Estimated by a model fitted to DFT

Formula & Symmetry & System & Theory & Remark & Result \\
\hline
wurtzite GaN & P63mc & 1NN complex of the As_Ga substitutional defect with a vacant N site & ML-predicted HSE06 & shallow levels aren't counted & transition level below conduction band (+1/0) 0.44 eV \\
3C-SiC & F-43m & Al on Si's site next to interstitial vanadium (V, which isn't a vacancy) & ML-hybrid DFT (HSE06) & shallow levels aren't counted & transition level below conduction band (+1/0) 0.38 eV \\
monoclinic HfO2 & P21/c & one Lu atom in place of a host Hf atom paired with the N_i defect at nearest-neighbour distance & surrogate HSE06 & shallow levels aren't counted & transition level below conduction band (+1/0) 3.45 eV \\
bixbyite Y2O3 & - & nearest-neighbor pair of F in place of one O atom and substitutional Cl on the O sublattice & ML-HSE06 & shallow levels aren't counted & transition level below conduction band (0/-1) 0.36 eV \\
silicon & - & Cu interstitial beside Te in place of one Si atom & surrogate HSE06 & shallow levels aren't counted & charge transition level (+3/+2) below the conduction band minimum 0.99 eV \\
hafnon, HfSiO4 & - & Mg on Hf's site next to P on Si's site & ML-predicted HSE06 & shallow levels aren't counted & +2/+1 thermodynamic level below the CBM 7.19 eV \\
β-Ga2O3 & C2/m & Mo_Ga substitution paired with a N interstitial & ML-estimated HSE06 & shallow levels aren't counted & transition level below conduction band (+4/+3) 3.39 eV \\